ML-DD-RSH-CAM predicts that $\mathrm{N_{O}}$ in BiSc(BO$_{3}$)$_{2}$ (R$\bar{3}$, #148) (remark: further charges may be stable) has a transition level above valence band (0/-1) of 2.36 eV.
ML-HSE06 gives $\mathrm{B_{S}}$ in CuMg$_{2}$NiS$_{4}$ (I$\bar{4}$2m, #121) (remark: further charges may be stable) a transition level above valence band (0/-1) of 1.34 eV.
ML-HSE06 gives $\mathrm{Ir_{Hg}}$ in Ag$_{2}$HgSiTeSe$_{3}$ (Cm, #8) (remark: further charges may be stable) a transition level above valence band (0/-1) of 0.67 eV.
ML-r2SCAN with HSE06 band edges gives $\mathrm{Zn_{Si}}$ in silicon(IV) sulfide (SiS$_{2}$) (I$\bar{4}$2d, #122) (remark: further charges may be stable) a transition level above valence band (0/-1) of 1.25 eV.
ML-HSE06 predicts that $\mathrm{N_{Se}}$ in LiGeSe$_{2}$ (P$\bar{1}$, #2) (remark: further charges may be stable) has a transition level above valence band (0/-1) of 0.63 eV.
ML-HSE06 gives $\mathrm{As_{S}}$ in Cu$_{2}$BeSiS$_{4}$ (I$\bar{4}$2m, #121) (remark: further charges may be stable) a transition level above valence band (0/-1) of 1.17 eV.
ML-HSE06 gives $\mathrm{V_{Sr}}$ in Sr$_{7}$La$_{7}$Cu$_{7}$Te$_{21}$S (P2$_{1}$, #4) (remark: further charges may be stable) a transition level above valence band (0/-1) of 0.11 eV.
ML-DD-RSH-CAM predicts that O on P's site in BeP2 (C2/c) (remark: further charges may be stable) has a transition level above valence band (0/-1) of 1.04 eV.